# Predictions of a model fitted to DFT (not simulated directly)

amorphous Ge–As–Te–Se (33 at.% Ge, 28 at.% As, 30 at.% Te and 9 at.% Se) | ML-r2SCAN+rVV10 (remark: a learned potential made the glass) | volumetric mass density 5.14 g/cc
ZnBeTe2 [Pmn21], C-for-Te substitution (C_Te) | ML-r2SCAN+rVV10 with HSE06 band edges (remark: further charges may be stable) | (0/1−) CTL above the VBM 0.16 eV
Cu2CdGeTe2Se2 [Fmm2], In-for-Cd substitution (In_Cd) | ML-HSE06 (remark: further charges may be stable) | (1+/0) CTL above the VBM 0.63 eV
Pb2GeO4 (lead orthogermanate) [Fd-3m], (111) surface plane, from the bulk band edges | ML-r²SCAN | ionization potential 4.63 eV
Sr3LaScN4 [P-1] | ML-r2SCANh (remark: without LO-TO splitting) | highest optical phonon frequency at Γ 625 1/cm
La2VO4(PO4) [I-4m2], (100) surface plane | ML-r²SCAN | ionization potential 7.17 eV
amorphous Ga–Ti (61 at.% Ga and 39 at.% Ti) | ML-r2SCAN+rVV10 (remark: a learned potential made the glass) | formation energy per atom (E_form) -0.28 eV atom⁻¹
NiCrP2S6 [P21] | ML-r2SCAN+rVV10 | estimated band-gap energy 0.72 eV